Machine-learning estimates, not calculations

α-quartz SiO2 in P3221, #154, boron substitutional on silicon adjacent to a phosphorus substitutional on oxygen by ML-HSE06 -> binding energy (positive if they attract) (B_Si(-1) + P_O(-1) → B_Si–P_O(-2)) -0.76 eV
monoclinic ZrO2 in P21/c, #14, copper substitutional on zirconium adjacent to an interstitial hydrogen atom by ML-estimated HSE06 -> binding energy (positive if they attract) (between neutral defects) 5.01 eV
diamond cubic Si in Fd-3m, #227, substitutional germanium dopant adjacent to an interstitial manganese atom by estimated HSE06 -> binding energy (positive if they attract) (Ge_Si(0) + Mn_i(+1) → Ge_Si–Mn_i(+1)) 0.05 eV
diamond-cubic Ge in Fd-3m, #227, substitutional arsenic dopant adjacent to an interstitial chlorine atom by estimated HSE06 -> binding energy (positive if they attract) (As_Ge(+1) + Cl_i(0) → As_Ge–Cl_i(+1)) 0.2 eV